Neural-network predictions for real and hypothetical materials (not calculations):

With ML-HSE06, we obtain for phosphorus-site silicon in AsP6 (space group P2, monoclinic) (remark: further charges may be stable) a transition level above valence band (0/-1) of 0.55 eV.

With ML-r²SCAN+rVV10, we obtain for amorphous Mo51Sr28Si16W5 oxide (remark: a learned potential made the glass) a formation energy of -2.70 eV/atom.

Calculations on a zirconium vacancy in Zr3Sn7O20 (space group Cmmm, orthorhombic) with ML-r²SCAN with HSE06 band edges (remark: further charges may be stable) yield a transition level above valence band (+1/0) of 1.20 eV.

Calculations on Zr5CoSn3 (space group Pm, monoclinic) with ML-r2SCAN yield a shear modulus of 58 GPa.

With ML-r2SCAN, we obtain for the (0001) surface plane of BaLa6YIn2 (space group R3m, rhombohedral) a surface energy of 0.63 J/m².

Calculations on P6/mmm TaB2(10-11)/Fm-3m Li2S(110), lattice match 2 with ML-r²SCAN+rVV10 with HSE06 band edges (remark: this method failed a lab check) yield an electron barrier of 1.43 eV.

Calculations on the strontium–indium anti-site defect pair in Sr8InAl2 (space group Immm, orthorhombic) (charge: 0) with ML-r2SCAN yield an energy to exchange two nearby atoms of 1.35 eV.

Calculations on Y5Hg2Bi6Rh7 (space group I4/mmm, tetragonal) with ML-r2SCAN yield a mean linear thermal expansion at 300 K of 12.9 ppm/K.

Calculations on Ba3Na2Ti18N20 (space group R-3m) with ML-r2SCAN yield an estimated band gap of 0.00 eV.

With ML-r2SCAN, we obtain for Na3Ca2USe6 (space group C2/m, monoclinic) (remark: without LO-TO splitting) a highest zone-center phonon of 234 cm⁻¹.

With ML-r²SCAN+rVV10, we obtain for R-3 Y6WO12(01-12) on P63/mmc CuAlO2(10-10) (remark: this method failed a lab check) a work of separation of 1.13 J/m².

With ML-r²SCAN+rVV10, we obtain for SrAg2TiSe3S (space group P1, triclinic) (remark: without LO-TO splitting) a highest zone-center phonon of 396 cm⁻¹.